Estimates, from a fitted model

Columns: ML-estimated refractive index n; ML-estimated thermal conductivity [W/mK]; ML-estimated high-frequency dielectric constant; ML-estimated Debye temperature [K]; ML-estimated bulk modulus [gigapascals]
Ca0.405Ce0.0067Sr0.3293Ba0.259F2 = 1.43 2.26 2.06 371 66
Er₀.₀₄Gd₃.₉₆AlGeNO₈ = 1.99 2.05 3.91 414 140
CaO₆Rh₂Si = 2.40 5.7 5.3 503 160
Br0.1N0.9 = 1.72 1.84 2.96 185 9
Tl2Co2S3O12 = 1.75 1.80 3.12 322 44
cubic Be₀.₇Zn₀.₃Se [F4̄3m, no. 216] = 2.41 14.0 5.7 376 79
BaCsF₃ = 1.46 1.55 2.14 220 37
B₃O₂₃Tc₄Tm₃ = 1.97 2.56 3.88 331 53